| compound | symmetry | system | functional | defect formation energy E_form of a closely spaced antisite pair [eV] |
|---|---|---|---|---|
| Sb5Ru2O12 | C2/m | Sb/Ru site exchange, charge: 0 | ML-r²SCAN | 1.61 |
| ordered Mg2.5Hg0.5Ga | I4/mcm | Mg/Hg site exchange, charge: 0 | ML-r²SCAN | 0.54 |
| TiFe3 | Pm-3m | Fe/Ti site exchange, charge: 0 | ML-r²SCAN | 0.47 |
| Sr2NbN3 | C2/c | Sr/Nb site exchange, charge: 0 | ML-r²SCAN | 3.79 |
| HgCN2 | R-3m | C and N on each other's sites, charge: 0 | ML-r²SCAN | 2.75 |
| FeTe2 | Pa-3 | Te/Fe site exchange, charge: 0 | ML-r²SCAN+rVV10 | 3.39 |
| Sr2Ga13Bi3Sb16 | P-1 | Ga/Bi site exchange, charge: 0 | ML-r²SCAN+rVV10 | 0.63 |
| PbAcO2Br | I4mm | Ac/Pb site exchange, charge: 0 | ML-r²SCAN | 0.41 |
| BeGa4S7 | C2 | Ga/Be site exchange, charge: 0 | ML-r²SCAN | 0.30 |
| YSb3S6 | P21/m | Sb/Y site exchange, charge: 0 | ML-r²SCAN+rVV10 | 0.43 |
| La3As | P63/mmc | As and La on each other's sites, charge: 0 | ML-r²SCAN | 3.18 |
| ScPd2Ge2 | I4/mmm | Pd/Ge site exchange, charge: 0 | ML-r²SCAN | 1.37 |